Properties predicted by machine learning for real and hypothetical materials:

ML-r²SCAN+D4 predicts that rhombohedral GeO$_3$U (No. 148) (temperature: 300) has a Tr(κ$_L$)/3 of the isotopically pure material at room temperature (BTE, r2SCAN functional) of 6.5 W/m-K.
ML-r²SCAN+rVV10 with HSE06 band edges predicts that the cubic FeRh(110)/cubic NaCl(100) contact (remark: this method failed a lab check) has an n-SBH of 2.46 eV.
ML-r²SCAN gives tetragonal Al$_2$CuMn (No. 139) a predicted electronic band gap of 0.00 eV.
ML-r²SCAN+rVV10 with HSE06 band edges gives 1L-α-In$_2$Se$_3$ (octahedral In down)/Bi(0001) (remark: this method failed a lab check) an n-SBH of -0.43 eV.
ML-r²SCAN+rVV10 gives monoclinic Br$_8$HgK$_2$Np (No. 10) a predicted electronic band gap of 1.35 eV.
ML-r²SCAN and r²SCAN+rVV10 gives Ti4Se3S6O3 (C2/m) an electronic dielectric constant of 9.3.
ML-r²SCAN+rVV10 with HSE06 band edges predicts that Pb on the Ca site (PbCa) in monoclinic Ca$_5$PbS$_6$ (No. 12) (remark: further charges may be stable) has an acceptor ionization energy (0/-) of 2.91 eV.
ML-r²SCAN predicts that SrThV2O8 (P-3m1) has an electron band mass of 2.08 m_e.
ML-HSE06 + spin-orbit coupling gives Al0.125Ga0.875P/Al0.875Ga0.125As0.4375P0.5625 on GaAs(001) (remark: this method failed a lab check) an electron barrier from the first layer into the second layer of -0.10 eV.
ML-RPBE gives the (010) triclinic Be$_2$Cs$_2$Mo$_2$S$_{11}$V$_2$ surface (No. 2) a ΔE_H (RPBE) of 0.36 eV.
ML-r²SCAN+U gives rhombohedral Br$_6$Co$_4$F$_9$I$_3$Li$_6$Zn$_2$ (No. 155) a formation energy of -1.94 eV per atom.
ML-r²SCAN+rVV10 with HSE06 band edges gives K(110) on HfO2(001) (tetragonal zirconia structure) an n-SBH of 0.85 eV.
ML-r²SCANh gives orthorhombic ordered ZnTe$_{0.5}$Se$_{0.5}$ (No. 33) a static k value of 9.5.
ML-HSE gives a Ni substitutional on Ga (NiGa) in orthorhombic ordered In$_{0.5}$Ga$_{0.5}$N (No. 26) (remark: further charges may be stable) an acceptor ionization energy (0/-) of 1.06 eV.
ML-r²SCAN+rVV10 with HSE06 band edges gives the monoclinic Ni$_3$Sn$_4$(20-1)/cubic ZnS(110) contact (remark: this method failed a lab check) an n-SBH of 1.59 eV.
ML-r²SCAN+rVV10 with HSE06 band edges gives As on S's site in HgIn4P4S (R3m) (remark: further charges may be stable) an acceptor ionization energy (0/-) of 0.15 eV.
ML-r²SCAN+rVV10 predicts that ThH2-structured Pt$_2$Si(112) with an Ir(001) overlayer (remark: this method failed a lab check) has a work of separation W$_{sep}$ of 4.23 J m-2.
ML-PBEsol+U gives orthorhombic BaCr$_2$FeO$_{18}$P$_4$ (No. 63) a static k value of 14.1.
ML-r²SCAN predicts that AgHg2PS4 (Pmn21) has an electronic dielectric constant of 7.47.
ML-r²SCAN predicts that rhombohedral As$_2$O$_8$Sr$_3$ (No. 166) has a bulk modulus K of 92 GPa.
ML-r²SCAN and r²SCAN+rVV10 gives RbClF4 (C2/c) a static k value of 5.52.
ML-HSE predicts that Te3Ni3Pt2 (Pmmm) has a predicted electronic band gap of 0.00 eV.
ML-r²SCAN+rVV10 with HSE06 band edges gives rock salt-structured MgO(110) with a CuPd(110) overlayer an n-SBH of 3.47 eV.
ML-HSE gives a N substitutional on O (NO) in monoclinic F$_2$O$_4$Pb$_2$S (No. 15) (remark: further charges may be stable) an acceptor ionization energy (0/-) of 1.30 eV.